README: all listed values are machine-learned estimates of what the stated method would give and should not be cited as calculations or measurements. Some random noise has been added.

Question: For substitutional Sc paired with Au in an interstitial position (Sc_Si–Au_i) in diamond cubic Si (Fd-3m), what is the Eb for neutral defects (positive if bound) in surrogate DFT-HSE06? Answer: 3.0 eV.
The complex binding energy for neutral defects (isolated defects minus complex) obtained with surrogate DFT-HSE06 for the calcium–platinum complex (Ca_Ge–Pt_i) in Ge is 2.1 eV.
Based on surrogate DFT-HSE06, the trapping energy (energy released when the neutral cluster binds one more neutral interstitial) for a vacancy whose nearest neighbours include two Mg in diamond-cubic Ge (Fd-3m) after capturing Mn at an interstitial site is estimated at 2.1 eV.
Note on α-Ge containing interstitial Zn attached to a dopant-vacancy complex of composition B4V (remark: all defects neutral): binding energy of the added interstitial with surrogate DFT-HSE06 is 4.0 eV.
For the trapping energy (energy released when the neutral cluster binds one more neutral interstitial) for the defect in Si made by adding a single H interstitial to the TeV cluster, the surrogate DFT-HSE06 value is 2.2 eV.
Question: For a B dopant on a Ge site neighboring a Cu dopant on a Ge site in zinc-blende Si0.5Ge0.5 (ordered alloy), what is the binding energy (positive if they attract) (between neutral defects) in surrogate DFT-HSE06? Answer: 0.75 eV.
Surrogate DFT-HSE06 | a pair made of a substitutional tantalum impurity and boron at an interstitial site in Ge | binding energy (positive if they attract) (between neutral defects) | about 2.2 eV
